# Predictions of a model fitted to DFT

H_i in Cd3ZnTe4 (I-42m) was studied in an ML model of the study of a defect (r²SCAN, against HSE06's band edges) (remark: further charges may be stable), where its defect's formation energy in mid-gap, under the growth that favours it equals 1.98 eV.

Within an ML model of the study of a defect (r²SCAN, against HSE06's band edges), a cesium-for-zinc substitution in Be1 Se4 Zn3 (P-43m) (remark: further charges may be stable) is found to have a defect's formation energy in mid-gap, under the growth that favours it of 3.25 eV.

Li_Zn in ZnCO3 (R-3c) (in the growth limit that most favours this defect) was studied in ML-r²SCAN with HSE06 band edges (remark: further charges may be stable), where its formation energy with Fermi level in mid gap equals -0.55 eV.

Within ML-r²SCAN with HSE06 band edges, Ca_Cs in CsScMo2O8 (P-3m1) (in the growth limit that most favours this defect) (remark: further charges may be stable) is found to have a formation energy with Fermi level in mid gap of 0.44 eV.

Within ML-r²SCAN with HSE06 band edges, Ga vacancy in GaAlO3 (R32) (in the growth that favours it most) (remark: further charges may be stable) is found to have a formation energy with Fermi level in mid gap of 2.78 eV.

Within ML-r²SCAN+rVV10 with HSE06 band edges, S on Np's site in Na14Np7Ti7S29 (I41/amd) (in the growth that favours it most) (remark: further charges may be stable) is found to have a formation energy with Fermi level in mid gap of 1.95 eV.

S_i in NaLiSb2S4 (Pnma) was studied in an ML model of the study of a defect (r²SCAN+rVV10, against HSE06's band edges) (remark: further charges may be stable), where its defect's formation energy in mid-gap, under the growth that favours it equals 0.96 eV.

Within an ML model of the study of a defect (r²SCAN, against HSE06's band edges), Mn_Hf in MgHfN2 (I4_1/amd) (remark: further charges may be stable) is found to have a defect's formation energy in mid-gap, under the growth that favours it of 1.38 eV.

Interstitial H in Cu2CdGeTe3Se (Cm) was studied in an ML model of the study of a defect (r²SCAN+rVV10, against HSE06's band edges) (remark: further charges may be stable), where its defect's formation energy in mid-gap, under the growth that favours it equals 1.71 eV.

Within ML-r²SCAN with HSE06 band edges, As_Si in PbGe12Si11O48 (C2) (in the growth limit that most favours this defect) (remark: further charges may be stable) is found to have a formation energy with Fermi level in mid gap of 0.43 eV.

H_O in Zn3BeO4 (Pmn2_1) (in the growth limit that most favours this defect) was studied in ML-r²SCAN with HSE06 band edges (remark: further charges may be stable), where its formation energy with Fermi level in mid gap equals 0.65 eV.

Mg_Al in GaAlAs2 (I-42d) (in the growth limit that most favours this defect) was studied in ML-r²SCAN+rVV10 with HSE06 band edges (remark: further charges may be stable), where its formation energy with Fermi level in mid gap equals 0.22 eV.

Ge_i in ZnO (Fm-3m) was studied in an ML model of the study of a defect (r²SCAN, against HSE06's band edges) (remark: further charges may be stable), where its defect's formation energy in mid-gap, under the growth that favours it equals 2.11 eV.

Cd_Ag in Ag2CdGeSe2S2 (Fmm2) (in the growth limit that most favours this defect) was studied in ML-r²SCAN+rVV10 with HSE06 band edges (remark: further charges may be stable), where its formation energy with Fermi level in mid gap equals 0.22 eV.

P on S's site in HgZn2Be2S5 (C2) was studied in an ML model of the study of a defect (r²SCAN+rVV10, against HSE06's band edges) (remark: further charges may be stable), where its defect's formation energy in mid-gap, under the growth that favours it equals 1.20 eV.

Ba_Au in AuSbS3 (P2_1/c) (in the growth limit that most favours this defect) was studied in ML-r²SCAN+rVV10 with HSE06 band edges (remark: further charges may be stable), where its formation energy with Fermi level in mid gap equals 2.01 eV.

Mn_Te in Ca5MgTe6 (C2/m) (in the growth limit that most favours this defect) was studied in ML-r²SCAN+rVV10 with HSE06 band edges (remark: further charges may be stable), where its formation energy with Fermi level in mid gap equals 2.52 eV.

Ra on P's site in Li3P7 (P212121) (in the growth that favours it most) was studied in ML-r²SCAN with HSE06 band edges (remark: further charges may be stable), where its formation energy with Fermi level in mid gap equals 3.33 eV.

Mn_Al in BaAl4O7 (Pmn2_1) (in the growth limit that most favours this defect) was studied in ML-r²SCAN with HSE06 band edges (remark: further charges may be stable), where its formation energy with Fermi level in mid gap equals 0.85 eV.

Within ML-r²SCAN with HSE06 band edges, Ge_Mn in MnGeOTe (P2_1/m) (in the growth limit that most favours this defect) (remark: further charges may be stable) is found to have a formation energy with Fermi level in mid gap of 0.92 eV.

Within an ML model of the study of a defect (r²SCAN, against HSE06's band edges), Pt_Ag in Ag3Cu3P2S8 (P1) (remark: further charges may be stable) is found to have a defect's formation energy in mid-gap, under the growth that favours it of 1.82 eV.

Within an ML model of the study of a defect (r²SCAN+rVV10, against HSE06's band edges, with one trapped carrier's self-interaction removed), Ag_Cd in Cd4Te3Se (Pmm2) (remark: further charges may be stable) is found to have a defect's formation energy in mid-gap, under the growth that favours it of 0.42 eV.

Within ML-r²SCAN with HSE06 band edges, V_O in SrGa2O4 (P2_1) (in the growth limit that most favours this defect) (remark: further charges may be stable) is found to have a formation energy with Fermi level in mid gap of 0.24 eV.

Within an ML model of the study of a defect (r²SCAN+rVV10, against HSE06's band edges), Cu_i in GaS (P6_3/mmc) (remark: further charges may be stable) is found to have a defect's formation energy in mid-gap, under the growth that favours it of 1.32 eV.